{"formula": "Ga3Sr on amorphous ZrO2", "xc": "ML-DFT-r2SCAN", "remark": "a learned potential made the glass; this method failed a lab check", "effective work function (EWF) [eV]": 3.6}